Every entry in this file is a machine-learned estimate of what the listed functional would return, not a calculated or measured result. Some random noise has been added.

As for interstitial Ru at the buried interface of NbSi2-covered Ge (110) (remark: an idealized interface), the segregation energy (negative when the best interface site is more stable than a site inside the semiconductor) with ML-estimated r2SCAN comes out at about -3.3 eV.
[ML-estimated HSE06] The binding energy (positive if they attract) (between neutral defects) for a magnesium–barium defect pair (Mg$_\text{Si}$–Ba$_\text{Si}$) in zinc-blende Si$_{0.5}$Ge$_{0.5}$ (an ordered alloy) is 0.5 eV.
For a system consisting of Bi on Si's site next to interstitial C in diamond cubic Si (Fd-3m), the ML-estimated HSE06 binding energy (positive if they attract) (between neutral defects) is about 0.6 eV.
Note that the ML-estimated HSE06 pairing energy (neutral pair from neutral constituents, positive = bound) for a silicon–zinc defect pair (Si_P–Zn_i) in zinc-blende GaP is 2.1 eV.
Our ML-estimated HSE06 estimate of the complex binding energy (energy released on pairing) for neutral defects for the Nb_i-Zr_Si complex in zinc-blende Si0.5Ge0.5 (long-range-ordered alloy) is about 1.45 eV.
The ML-estimated r2SCAN+rVV10 prediction for the work of separation (relaxed, with the impurity staying on whichever surface gives the lower energy) of WC-ended W2C (110) covered first with O impurities at 2.5e14 cm⁻² and then with W (110) (remark: this method has passed no lab check, and failed one on pairs that react) is about 4.03 J m⁻².
Next is the complex formed by chromium on a lattice site and carbon on a lattice site in Ge, where ML-estimated HSE06 puts the binding energy (neutral pair from neutral constituents, positive if bound) at 0.68 eV.
Evaluating the segregation energy (minimum dopant energy over interface sites minus its energy within the semiconductor) for substitutional Al at the plane of contact between GdSi2 and Ge (001) (remark: an idealized interface) with ML-estimated r2SCAN gives -0.80 eV.
ML-estimated HSE06 complex binding energy (energy cost of separating the pair) for neutral defects for Si-site Re next to Si-site B (Re(Si)–B(Si)) in 4H-silicon carbide: 1.7 eV.
ML-estimated r2SCAN puts the segregation energy (energy change on moving the dopant from inside the semiconductor to its most stable interface site) for the Ba0.8La0.2O1.1/Si (001) heterointerface hosting S at an interstitial site (remark: an idealized interface; a learned potential made the glass) at about -1.85 eV.
The ML-estimated r2SCAN+rVV10 relaxed interfacial work of separation for an interface holding Mn at a coverage of 0.58 ML between V (110) and La2SiO5 (-101) (remark: this method failed a lab check: a work of adhesion's change between two substrates) is 1.4 J m⁻².
Within the ML-estimated r2SCAN approximation, the separation energy per unit area (after relaxation, impurity kept on the side that minimizes the energy) for a film of Rh (111) on Si-ended La2SiO5 (010) with F at 12.9 atoms per nm² at the interface (remark: not checked against measurements) takes the value 0.95 J m⁻².
For an extra H atom between lattice sites where WSi2 meets Ge (001) (remark: an idealized interface), we find the ML-estimated r2SCAN best-site segregation energy to be -1.1 eV.
As for As on the In site neighboring an interstitial Cr atom (As$_{In}$–Cr$_{i}$) in bixbyite In$_{2}$O$_{3}$ (Ia-3), the binding energy (neutral defects, energy cost of separating the pair) with ML-estimated HSE06 comes out at about 1.5 eV.
Checked the ML-estimated r2SCAN interfacial dopant segregation energy for PtGa2 (fluorite type) on Ge (111) with interstitial Au at the interface (remark: an idealized interface) and got -2.08 eV.
